All results below come from a machine-learned surrogate that estimates what the named method would give; none is a calculation or measurement. Some random noise has been added.

With exchange and correlation described by ML-estimated r2SCAN+rVV10, the separation energy per unit area (after relaxation, impurity kept on the side that minimizes the energy) for the Pd(111)/PdCoO2(01-12) boundary decorated with 2.9e14 atoms/cm² of S (remark: this method has passed no lab check, and failed one on pairs that react) is 1.5 J m⁻².
For a film of Os(0001) on WO3(001) with 12.9 atoms/nm² of O at the interface (remark: not checked against measurements), the film-substrate work of separation (including relaxation, with the impurity remaining on the surface where it is more stable) expected from ML-estimated r2SCAN is about 0.1 J m⁻².
Going by ML-estimated r2SCAN, the relaxed work of adhesion for an interface holding Si at 11.2 atoms per nm² between Sb(0001) and NiGe(011) (remark: not checked against measurements) should be 0.2 J m⁻².
What does ML-estimated r2SCAN+rVV10 give for the relaxed work of separation (cost per unit area of detaching the film, with the impurity on the more favourable face) of a film of Ag(001) on quartz-structured SiO2(0001) with an amount of B equivalent to 2/3 ML at the interface (remark: this method failed a lab check: a work of adhesion's change between two substrates)? about 0.4 J m⁻².
In this work, the relaxed work of adhesion for NiAl(110) deposited over 0.46 ML of Mn on Ta-terminated Ta2B(001) (remark: this method has passed no lab check, and failed one on pairs that react) at the ML-estimated r2SCAN+rVV10 level is about 3.4 J m⁻².
With ML-estimated r2SCAN, the work of separation for La(111) in contact with Hf-terminated HfB2(0001) across an interface containing C at a coverage of 1.50 ML (remark: not checked against measurements) is about 3.90 J m⁻².
Result for the Ag(001)/Ta-terminated ε-TaN-structured TaN(0001) junction incorporating a sheet density of 1.4e15 F atoms per cm² (remark: not checked against measurements), ML-estimated r2SCAN level, relaxed film-substrate work of separation: 0.0 J m⁻².
For a layer of Al(111) on a substrate of TaSi2(11-21) with an amount of Cl equivalent to 0.56 ML sandwiched between them (remark: not checked against measurements), we find the ML-estimated r2SCAN relaxed work of adhesion to be 0.4 J m⁻².
Within ML-estimated r2SCAN+rVV10, the relaxed work of adhesion for Rh(001) on CaTiO3(100) with Mg at an areal density of 13.5 nm^-2 trapped beneath the film (remark: this method failed a lab check: a work of adhesion's change between two substrates) comes to 1.6 J m⁻².
The relaxed work of separation obtained with ML-estimated r2SCAN+rVV10 for a film of Cu(111) on RhSi(001) with N at an areal density of 8.0 nm^-2 at the interface (remark: this method has passed no lab check, and failed one on pairs that react) is about 1.7 J m⁻².
